Machine-learning estimates, not calculations

We ran surrogate r2SCAN+rVV10 on Pd(111) (Fm-3m) covered by ScAl3(111) (Pm-3m) and found that its interfacial work of separation is 4.4 J m⁻².

When SrO(100) (Fm-3m) covered by MgSiAs2(001) (I-42d) is calculated with surrogate r2SCAN+rVV10, the interfacial work of separation is 0.5 J m⁻².

We ran surrogate r2SCAN+rVV10 on ZnSe(100) (F-43m) covered by SrMoO4(001) (I41/a) and found that its interfacial work of separation is 0.8 J m⁻².

We ran surrogate r2SCAN+rVV10 on C2/c SnNb2O6(100) on P63mc AlN(11-20) and found that its interfacial work of separation is 1.2 J m⁻².

We ran surrogate r2SCAN+rVV10 on MoS2(0001) (R3m) covered by ErMg(100) (Pm-3m) (remark: this method failed a lab check: work of separation) and found that its interfacial work of separation is 2 J m⁻².

When FeGa3(101) (P42/mnm) covered by CoGe(100) (C2/m) is calculated with surrogate r2SCAN+rVV10 (remark: this method failed a lab check: work of separation), the interfacial work of separation is 3.1 J m⁻².

We ran surrogate r2SCAN+rVV10 on NaF(100) (Fm-3m) covered by RuO2(110) (P42/mnm) (remark: this method failed a lab check: work of separation) and found that its interfacial work of separation is 0.7 J m⁻².

When Si2CN4(100) (Aea2) covered by Fe(110) (Im-3m) is calculated with surrogate r2SCAN+rVV10 (remark: this method failed a lab check: work of separation), the interfacial work of separation is 2.1 J m⁻².

We ran surrogate r2SCAN+rVV10 on InP(110) (F-43m) covered by TiB2(10-11) (P6/mmm) (remark: this method failed a lab check: work of separation) and found that its interfacial work of separation is 1.7 J m⁻².

We ran surrogate r2SCAN+rVV10 on Sr2GeSe4(010) (Ama2) covered by CuGaS2(110) (I-42d) and found that its interfacial work of separation is 0.7 J m⁻².

When Ge4As2Te7(0001) (R-3m) covered by ThNi2(0001) (P6/mmm) is calculated with surrogate r2SCAN+rVV10 (remark: this method failed a lab check: work of separation), the interfacial work of separation is 2.1 J m⁻².

We ran surrogate r2SCAN+rVV10 on I4/mmm PbF4(001) on R-3 Ba2BiSbO6(01-12) and found that its interfacial work of separation is 0.9 J m⁻².

When HoS(100) (Fm-3m) covered by CaAg(001) (Cmcm) is calculated with surrogate r2SCAN+rVV10, the interfacial work of separation is 1.2 J m⁻².

When CaWO4(001) (I41/a) covered by HfC(100) (Fm-3m) is calculated with surrogate r2SCAN+rVV10 (remark: this method failed a lab check: work of separation), the interfacial work of separation is 1.4 J m⁻².

We ran surrogate r2SCAN+rVV10 on the interface between La(001) and B-terminated MoB2(0001) (remark: this method has passed no lab check, and failed one on pairs that react) and found that its interfacial work of separation is 3.8 J m⁻².

When CsPbCl3(110) (Pm-3m) covered by TbMg(100) (Pm-3m) is calculated with surrogate r2SCAN+rVV10 (remark: this method failed a lab check: work of separation), the interfacial work of separation is 2.1 J m⁻².

We ran surrogate r2SCAN+rVV10 on KN3(100) (I4/mcm) covered by Fe3Si(111) (Fm-3m) (remark: this method failed a lab check: work of separation) and found that its interfacial work of separation is 0.9 J m⁻².

When ZrNi3(10-10) (P63/mmc) covered by W(111) (Im-3m) is calculated with surrogate r2SCAN+rVV10, the interfacial work of separation is 4.6 J m⁻².

We ran surrogate r2SCAN+rVV10 on TiN(001) on BaWO4(101) (scheelite structure) (remark: this method failed a lab check: a work of adhesion's change between two substrates) and found that its interfacial work of separation is 0.7 J m⁻².

When the interface between Mo(110) and RhSi(001) is calculated with surrogate r2SCAN+rVV10 (remark: this method has passed no lab check, and failed one on pairs that react), the interfacial work of separation is 4.2 J m⁻².

When Sr2SnS4(010) (Ama2) covered by Al(111) (Fm-3m) is calculated with surrogate r2SCAN+rVV10 (remark: this method failed a lab check: work of separation), the interfacial work of separation is 0.5 J m⁻².

We ran surrogate r2SCAN+rVV10 on RbHoSe2(0001) (R-3m) covered by LiO(11-20) (P63/mmc) and found that its interfacial work of separation is 0.5 J m⁻².

When C(0001) (P63/mmc) covered by NdGa2(10-12) (P6/mmm) is calculated with surrogate r2SCAN+rVV10, the interfacial work of separation is 0.6 J m⁻².

We ran surrogate r2SCAN+rVV10 on CaS(100) (Fm-3m) covered by FeSe2(101) (Pnnm) and found that its interfacial work of separation is 0.6 J m⁻².

When Fm-3m TiC(100) on Fddd InOF(011) is calculated with surrogate r2SCAN+rVV10 (remark: this method failed a lab check: work of separation), the interfacial work of separation is 1.4 J m⁻².

We ran surrogate r2SCAN+rVV10 on P63/mmc Os(10-10) on Im-3m Fe(110) and found that its interfacial work of separation is 5.2 J m⁻².

We ran surrogate r2SCAN+rVV10 on Cmcm HfSi2(021) on C2/m As2Te3(001) (remark: this method failed a lab check: work of separation) and found that its interfacial work of separation is 1 J m⁻².

When CuAl2(101) (I4/mcm) covered by PtCoO2(0001) (R-3m) is calculated with surrogate r2SCAN+rVV10, the interfacial work of separation is 5.6 J m⁻².

We ran surrogate r2SCAN+rVV10 on AlTaO4(010) (Pbcn) covered by Mo5Ge3(110) (I4/mcm) (remark: this method failed a lab check: work of separation) and found that its interfacial work of separation is 1.5 J m⁻².

When Ba2PCl(10-14) (R-3m) covered by MgPd(100) (Pm-3m) is calculated with surrogate r2SCAN+rVV10 (remark: this method failed a lab check: work of separation), the interfacial work of separation is 1.7 J m⁻².

When Mo3Si(100) (Pm-3n) covered by La(110) (Fm-3m) is calculated with surrogate r2SCAN+rVV10, the interfacial work of separation is 3.1 J m⁻².

We ran surrogate r2SCAN+rVV10 on Nb3B2(100) (P4/mbm) covered by W(100) (Im-3m) and found that its interfacial work of separation is 6.6 J m⁻².